According to ML-DFT-r2SCAN, MgFe3Pd2Pt6N4 (space group Imm2, no. 44) has a bulk modulus B of 209 GPa. At the ML-r2SCAN+U and HSE06 level, AgDyNiTeO6 (space group P21, no. 4) shows an ε_inf of 4.17. According to ML-r2SCAN+rVV10 with HSE06 band edges, a N_Se center in TeSe5 (space group C2, no. 5) (Δμ at the growth limit of lowest defect ΔH_f) (remark: further charges may be stable) has a formation energy ΔE_f with the Fermi level at the center of the bandgap of 3.33 eV. According to ML-DFT-r2SCAN, Nb3Lu on amorphous SiO2 (remark: a learned potential made the glass; this method failed a lab check) has an effective work function (EWF) of 3.46 eV. At the ML-r2SCAN+rVV10 level, TiNb4N5 (space group I-4) shows a modulus of rigidity of 172 GPa. According to ML-r2SCAN+rVV10 with HSE06 band edges, the Ca3PN (110) (Pm-3m)/InS (100) (Pnnm) heterojunction, coincidence cell 3 has a band offset VBM(Ca3PN) − VBM(InS) of 1.94 eV. According to ML-DFT-r2SCAN, a (010)-oriented La2OSe2 surface (space group Cmc21, no. 36) has an ionization potential of 5.52 eV. According to ML-r2SCAN+rVV10, monolayer SnS on Zn(10-10) has an unrelaxed W_sep of 0.52 J m⁻².